Estimates, from a fitted model

# ML-estimated melting temperature [K]; ML-estimated Debye θ [K]; ML-estimated average volume per atom [Å³/atom]
Ca2Pt3Al (R-3m) is 1879, 268, 18.43
TiCo2Br (Fm-3m) is 1369, 288, 14.94
BiS is 959, 165, 26.7
MnPb2F6 (Fm-3m) is 1019, 246, 15.12
Ga5W3 is 1526, 307, 15.23
CaSn4 is 771, 194, 27.0
ZrNiIn is 1480, 327, 17.81
TlSb5 is 601, 152, 31.0